These calculated values have been blurred a little, so none is exact.

The approximate HSE functional places the segregation energy from bulk In0.5Ga0.5As for B_Al, B_Ga or B_In at the In0.5Al0.5As/In0.5Ga0.5As(001) interface (1.44×10¹⁴ per cm²) at 0.04 eV.
Method: approximate r²SCAN; property: segregation energy from bulk In0.5Ga0.5P; structure: H as an interstitial at the interface of In0.5Al0.5P on In0.5Ga0.5P(001) (1.55×10¹⁴ per cm²); value: 0.02 eV.
The predicted complex binding energy (isolated defects minus complex) for neutral defects for Si substituting for Hf paired with Ta substituting for Hf in ordered Hf0.5Zr0.5O2 (Pc, an ordered alloy), using approximate HSE, is about 0.03 eV.
For the complex binding energy (isolated defects minus complex) for Sr_Zr⁰ + F_i¹⁻ -> (Sr_Zr–F_i)¹⁻ for Sr substituting for Zr paired with a F interstitial in monoclinic ZrO2 (remark: Sr_Zr–F_i(-1) can rearrange into a lower defect; the host may rearrange around Sr_Zr–F_i(-1); Sr_Zr–F_i can rearrange into a lower defect; the host may rearrange around Sr_Zr(0); F_i can rearrange into a lower defect), the approximate HSE value is about 2.26 eV.
For Hf on In's site next to interstitial H in InGaZnO4 (P2/m, an ordered alloy), the approximate HSE complex binding energy (isolated defects minus complex) for neutral defects is -0.54 eV.
Note that the approximate r²SCAN segregation energy from bulk InP for Bi incorporated on As or P sites at the In0.5Al0.5As/InP(001) heterojunction interface (1.43×10¹⁴ per cm²) is about -0.1 eV.
Next is Ge substituting for Zr paired with La substituting for Zr in monoclinic ZrO2 (P2_1/c), where approximate HSE puts the complex binding energy (isolated defects minus complex) for neutral defects at 0.83 eV.
The value we adopt for the approximate HSE complex binding energy (isolated defects minus complex) for neutral defects of F on O's site next to Zr on Al's site in alpha-Al2O3 (R-3c) is about 1.93 eV.
With approximate HSE06 + spin-orbit coupling, the change in electron Schottky barrier height for Sn substituting for Si in plane 4 (site 3, 4 Si neighbors) at the a-Mo0.33Si0.67/Si interface, sample 2 is about 0.08 eV.
The energy of segregation per defect for the Cu Σ27(115) GB with S segregated to the large-volume substitutional site in the 2× supercell, according to approximate r²SCAN (Ansatz, on a learned potential's structure, mesh ang: 45), is about -0.30 eV.
For a crystalline Au3W electrode on a-Al2O3, interfacial oxygen 2 nm⁻² (remark: a learned potential made the glass), the unrelaxed work of adhesion at the approximate r²SCAN level of theory is 2.4 J/m2.
For Mg substituting for Si paired with a F interstitial in 4H-SiC (P6_3mc), we find the approximate HSE complex binding energy (isolated defects minus complex) for Mg_Si⁰ + F_i¹⁺ -> (Mg_Si–F_i)¹⁺ to be about 1.9 eV.
In this work, the segregation energy from bulk GaN for Zn incorporated on Al or Ga sites at the AlN/GaN(0001) heterojunction interface (2.85×10¹⁴ per cm²) at the approximate r²SCAN level is about -0.08 eV.
For ZrNi on β-Ga2O3(001) (remark: this method failed its lab check), the approximate r²SCAN with HSE06 band edges Schottky barrier to the conduction band is about 0.00 eV.
The entry for Si substituting for Sc paired with a Sc vacancy defect in cubic Sc2O3 (remark: the host may rearrange around Si_Sc–v_Sc(+2); the host may rearrange around Si_Sc–v_Sc(+1)) records the approximate HSE ε(2+/1+) − Ev as about 0.6 eV.
If approximate HSE is used for Te substituting for As paired with an As vacancy defect in CuAu-I ordered In0.5Ga0.5As (P-4m2, an ordered alloy), the resulting metastable donor ionization energy (1+/0) is 0.03 eV.
The approximate HSE prediction for the complex binding energy (isolated defects minus complex) for neutral defects of F substituting for O paired with Sc substituting for Zr in baddeleyite (ZrO2) is about 5.28 eV.
